Surrogate-model predictions for materials that may not exist

Formula; Theory; Remark; Refractive index at 633 nm
a-Si₀.₉₅Zr₀.₀₅OxNy (N/(N+O) = 0.13); ML-r²SCAN with HSE06's shift; "a learned potential made the glass; this method failed a lab check"; 1.57
amorphous Si71Ta29 oxide; ML-r²SCAN with HSE06's shift; "a learned potential made the glass; this method failed a lab check"; 1.64
a-In₂O₃-MgO-SnO₂-ZnO (26.4 mol% MgO, 23.6 mol% SnO₂ and 11.1 mol% ZnO, balance In₂O₃); ML-r²SCAN with HSE06's shift; "a learned potential made the glass; this method failed a lab check"; 2.06
a-La₀.₉₆Bi₀.₀₄O₁.₅; ML-r²SCAN with HSE06's shift; "a learned potential made the glass; this method failed a lab check"; 2.11
amorphous Al50Si31Y19 oxide; ML-r²SCAN with HSE06's shift; "a learned potential made the glass; this method failed a lab check"; 1.67
a-GeO₂-Ga₂O₃-MgO-ZnO (29.9 mol% MgO, 24.1 mol% ZnO and 14.9 mol% Ga₂O₃, balance GeO₂); ML-r²SCAN with HSE06's shift; "a learned potential made the glass; this method failed a lab check"; 1.82
a-La₀.₉₂B₀.₀₈O₁.₅; ML-r²SCAN with HSE06's shift; "a learned potential made the glass; this method failed a lab check"; 2.06
amorphous Si54Al46 oxynitride with 77% N; ML-r²SCAN with HSE06's shift; "a learned potential made the glass; this method failed a lab check"; 1.96
amorphous Zn57Mg43 oxide; ML-r²SCAN with HSE06's shift; "a learned potential made the glass; this method failed a lab check"; 1.90
a-B₂O₃-ZnO-TiO₂ (32.5 mol% B₂O₃ and 10.6 mol% TiO₂, balance ZnO); ML-r²SCAN with HSE06's shift; "a learned potential made the glass; this method failed a lab check"; 1.77
a-Ga₂O₃-GeO₂-WO₃ (35.7 mol% WO₃ and 27.4 mol% Ga₂O₃, balance GeO₂); ML-r²SCAN with HSE06's shift; "a learned potential made the glass; this method failed a lab check"; 1.78
a-SiO₂-GeO₂-Li₂O (36.1 mol% GeO₂ and 9.3 mol% Li₂O, balance SiO₂); ML-r²SCAN with HSE06's shift; "a learned potential made the glass; this method failed a lab check"; 1.56